Estimates, from a fitted model

Columns: ML-estimated enthalpy of formation [eV/atom]; ML-estimated highest phonon frequency [cm⁻¹]; ML-estimated Debye temperature [kelvin]; ML-estimated thermal conductivity [W m⁻¹ K⁻¹]
CoMn (space group P6₃/mmc) -0.13, 260, 473, 57
cadmium nitride 0.25, 470, 279, 6.5
barium nitride -0.67, 440, 164, 1.1
MgBr₂Li₄O₂ -2.2, 590, 410, 2.4
IrI3 -0.22, 190, 127, 2.0
magnesium tetrafluoroborate -3.3, 1100, 366, 4.2
Ru₀.₆₄Co₀.₃₆O₂ -1.1, 730, 516, 11
Y4Zn23Pt6 -0.53, 250, 308, 29
V4Pd -0.14, 300, 425, 23
CLi₂Mg -0.07, 580, 700, 10
Os2O -0.18, 440, 321, 33
LuKRb₂Cl₆ -2.5, 290, 178, 1.1
FeBa₂O₃ -2.5, 550, 307, 1.9
Cd₂Na₆Ba₃As₂O₁₃ -2.1, 750, 337, 1.3
SrMgGa2Cl2O12 -1.4, 1100, 390, 2.1
Y₀.₁₈Sc₀.₈₂Al₃ -0.47, 340, 553, 60
WNi₂P -0.40, 430, 373, 9
Al₇Pd -0.29, 360, 445, 60
MnH₆SeO₇ -1.2, 2900, 340, 1.4
Cu₃O₈ -0.20, 900, 346, 8
KNaH2 -0.27, 670, 384, 3.9
InCr₂C (space group P6₃/mmc) -0.07, 630, 440, 11
Co₃Nb₂P -0.55, 400, 459, 9
TaKS₃ -1.3, 430, 222, 1.2
HfLu -0.10, 110, 201, 21
PtK₂I₄ -1.1, 190, 114, 0.72
Ba₃KH₇ -0.54, 1100, 245, 2.3
ReCr₂Rb₃O₁₁ -1.9, 1000, 212, 1.2
Pb₃V₅ 0.04, 260, 242, 4.4
LuTe₅ -0.59, 180, 135, 16
Tb₂SeO₆ -2.7, 850, 398, 3.3
SeFeO₄ (space group Pbcn) -1.2, 940, 373, 3.9